Estimated by a model fitted to DFT

## I-43d Cu15Si4(100) on Pnma TiSi(210)
ML-estimated r2SCAN+rVV10 results
separation work: 2.73 J m-2

## Fm-3m YB12(111) on Fd-3m LuIr2(111)
ML-estimated r2SCAN+rVV10 results
separation work: 6.09 J m-2

## aluminum arsenide (110) (F-43m) on titanium dioxide (110) (P42/mnm)
ML-estimated r2SCAN+rVV10 results
separation work: 0.66 J m-2

## CuAl(001) (C2/m) on Ca4P2O(001) (I4/mmm)
ML-estimated r2SCAN+rVV10 results
remark: this method failed a lab check: work of separation
separation work: 1.69 J m-2

## PrPt2(111) (Fd-3m) on thorium mononitride (111) (Fm-3m)
ML-estimated r2SCAN+rVV10 results
separation work: 3.12 J m-2

## LaMg2(110) (Fd-3m) on V3Sb(110) (Pm-3n)
ML-estimated r2SCAN+rVV10 results
separation work: 3.04 J m-2

## magnesium(10-11) (P63/mmc) on Co2FeAl(110) (Fm-3m)
ML-estimated r2SCAN+rVV10 results
separation work: 2.48 J m-2

## CuBSe2(110) (I-42d) on carbon(100) (Fd-3m)
ML-estimated r2SCAN+rVV10 results
separation work: 3.38 J m-2

## Re-terminated rhenium diboride (0001) with a lanthanum(111) overlayer
ML-estimated r2SCAN+rVV10 results
remark: this method has passed no lab check, and failed one on pairs that react
ideal work of separation (W_sep): 3.13 J m-2

## zirconium carbide (100) (Fm-3m) on barium zirconate (100) (Pm-3m)
ML-estimated r2SCAN+rVV10 results
remark: this method failed a lab check: work of separation
separation work: 1.23 J m-2

## LaRh(001) (Cmcm) on dirhodium phosphide (111) (Fm-3m)
ML-estimated r2SCAN+rVV10 results
separation work: 2.68 J m-2

## VTc(110) (Pm-3m) on zinc diphosphide (001) (P43212)
ML-estimated r2SCAN+rVV10 results
remark: this method failed a lab check: work of separation
separation work: 2.28 J m-2

## Pnnm NiSb2(101) on P213 FeSi(110)
ML-estimated r2SCAN+rVV10 results
remark: this method failed a lab check: work of separation
separation work: 2.12 J m-2

## niobium monoboride (010) (Cmcm) on tantalum(111) (Im-3m)
ML-estimated r2SCAN+rVV10 results
separation work: 5 J m-2

## strontium oxide (100) (Fm-3m) on barium selenide (100) (Fm-3m)
ML-estimated r2SCAN+rVV10 results
separation work: 0.44 J m-2

## Ag2BaS2(0001) (P-3m1) on SnSb2Te4(0001) (R-3m)
ML-estimated r2SCAN+rVV10 results
separation work: 0.57 J m-2

## scandium trialuminide (110) (Pm-3m) on calcium stannate (10-14) (R-3)
ML-estimated r2SCAN+rVV10 results
remark: this method failed a lab check: work of separation
separation work: 2.4 J m-2

## magnesium(10-11) (P63/mmc) on Pt3Si(11-1) (C2/m)
ML-estimated r2SCAN+rVV10 results
separation work: 3.16 J m-2

## brookite-type titanium dioxide (110) with a potassium(110) overlayer
ML-estimated r2SCAN+rVV10 results
remark: this method failed a lab check: a work of adhesion's change between two substrates
ideal work of separation (W_sep): 1.26 J m-2

## LaRh(010) (Cmcm) on zinc diphosphide (001) (P43212)
ML-estimated r2SCAN+rVV10 results
remark: this method failed a lab check: work of separation
separation work: 1.36 J m-2

## Sr(111) on SiC(110) (zinc blende structure)
ML-estimated r2SCAN+rVV10 results
remark: this method failed its lab check
ideal work of separation (W_sep): 2.01 J m-2

## nickel carbide (01-12) (R-3c) on Hf2Ge(211) (I4/mcm)
ML-estimated r2SCAN+rVV10 results
separation work: 4.12 J m-2

## Fd-3m YPt2(111) on Pm-3m PrCd(100)
ML-estimated r2SCAN+rVV10 results
separation work: 3.23 J m-2

## Pm-3m YZn(110) on Fm-3m ZrN(100)
ML-estimated r2SCAN+rVV10 results
separation work: 1.99 J m-2

## boron subphosphide (10-11) (R-3m) on cesium germanium iodide (11-20) (R3m)
ML-estimated r2SCAN+rVV10 results
separation work: 1.44 J m-2

## yttrium monosilicide (010) (Cmcm) on Pd3S(111) (Cmcm)
ML-estimated r2SCAN+rVV10 results
separation work: 3.54 J m-2

## barium fluoride (111) (Fm-3m) on barium peroxide (001) (I4/mmm)
ML-estimated r2SCAN+rVV10 results
separation work: 0.57 J m-2

## Fm-3m Al(111) on Fm-3m BaS(100)
ML-estimated r2SCAN+rVV10 results
remark: this method failed a lab check: work of separation
separation work: 0.63 J m-2

## C2/m TaTe2(20-1) on Fm-3m Th(110)
ML-estimated r2SCAN+rVV10 results
separation work: 1.7 J m-2

## N-terminated tungsten carbide-type tantalum nitride (10−12) with a cobalt aluminide (110) overlayer
ML-estimated r2SCAN+rVV10 results
remark: this method has passed no lab check, and failed one on pairs that react
ideal work of separation (W_sep): 2.43 J m-2

## divanadium carbide (111) (Pbcn) on magnesium antimonate (001) (P42/mnm)
ML-estimated r2SCAN+rVV10 results
remark: this method failed a lab check: work of separation
separation work: 4.88 J m-2

## titanium aluminide (110) (P4/mmm) on ScRh3(100) (Pm-3m)
ML-estimated r2SCAN+rVV10 results
separation work: 6.48 J m-2